Rough figures, taken from calculations and perturbed at random.

Evaluating the interfacial segregation energy relative to bulk In0.5Ga0.5P for Be in place of Al, Ga or In at the interface of In0.5Al0.5P on In0.5Ga0.5P(001) (1.55×10¹⁴ per cm²) with approximate hybrid DFT (HSE06) gives 0.10 eV.
In this work, the interfacial segregation energy relative to bulk GaAs for the AlAs/GaAs(001) heterojunction with an interfacial Sb_As defect (1.56×10¹⁴ per cm²) at the approximate hybrid DFT (HSE06) level is 0.00 eV.
For reference, the approximate DFT (r2SCAN) interfacial segregation energy relative to bulk Si0.5Ge0.5 for the Si0.5Ge0.5/Ge(001) heterojunction with an interfacial Ge or Si atom replaced by B (1.55×10¹⁴ per cm²) (remark: the alloy is an ordered stand-in) is -0.1 eV.
Checked the approximate hybrid DFT (HSE06) interfacial segregation energy relative to bulk Si0.5Ge0.5 for N substituting for Ge or Si at the Si0.5Ge0.5/Si(111) heterointerface (1.95×10¹⁴ per cm²) (remark: another sort of site lies lower; the alloy is an ordered stand-in) and got -0.27 eV.
For reference, the approximate hybrid DFT (HSE06) interfacial segregation energy relative to bulk In0.5Ga0.5P for Cu_i at the In0.5Al0.5P/In0.5Ga0.5P(001) heterointerface (1.55×10¹⁴ per cm²) is -0.06 eV.
With approximate DFT (r2SCAN), the interfacial segregation energy relative to bulk AlN for In replacing Al or Ga at the interface of AlN grown on GaN(0001) (0.71×10¹⁴ per cm²) is -0.1 eV.
Here the interfacial segregation energy relative to bulk GaAs for the AlAs/GaAs(001) heterojunction with an interfacial O_As defect (1.56×10¹⁴ per cm²) (remark: a nearly equal site gives another shift) is given by approximate hybrid DFT (HSE06) as -0.99 eV.
Property: interfacial segregation energy relative to bulk GaAs; system: the Al0.25Ga0.75As/GaAs(001) heterojunction with an interfacial S_As defect (0.78×10¹⁴ per cm²); approximate DFT (r2SCAN) value: about -0.13 eV.
Applied to C in place of Ge or Si at the interface of Si0.75Ge0.25 on Si(001) (0.42×10¹⁴ per cm²) (remark: the alloy is an ordered stand-in), approximate DFT (r2SCAN) gives the dopant segregation energy (interface minus Si bulk) as -0.12 eV.
For H as an interstitial at the interface of Si on Si0.75Ge0.25(001) (0.83×10¹⁴ per cm²) (remark: the alloy is an ordered stand-in), the approximate DFT (r2SCAN) dopant segregation energy (interface minus Si bulk) is 0.0 eV.
In approximate DFT (r2SCAN), the interfacial segregation energy relative to bulk Si0.5Ge0.5 associated with Tl substituting for Ge or Si at the Si0.5Ge0.5/Si(110) heterointerface (1.19×10¹⁴ per cm²) (remark: the alloy is an ordered stand-in) is about 0.0 eV.
Modelling N in place of Ge or Si at the interface of Ge on Si(001) (1.69×10¹⁴ per cm²) (remark: another sort of site lies lower) with approximate hybrid DFT (HSE06), one finds that the dopant segregation energy (interface minus Si bulk) is -0.02 eV.
Modelling N substituting for Ge or Si at the Si0.75Ge0.25/Si(001) heterointerface (1.69×10¹⁴ per cm²) (remark: another sort of site lies lower; the alloy is an ordered stand-in; a nearly equal site gives another shift) with approximate DFT (r2SCAN), one finds that the interfacial segregation energy relative to bulk Si0.75Ge0.25 is about 0.0 eV.
